Surrogate-model predictions

Compound; System; Functional; Result
beta-Ga2O3; Si–Hf defect pair (Si_O–Hf_Ga); estimated HSE06 hybrid DFT; pairing energy for Fermi level at the conduction band minimum (positive = bound) 0.72 eV
AlN; Zr–Re defect pair (Zr_Al–Re_Al); surrogate HSE06 hybrid DFT; pairing energy for (Re_Al-Zr_Al)′′ from Re_Al′ + Zr_Al′ (positive = bound) 0.98 eV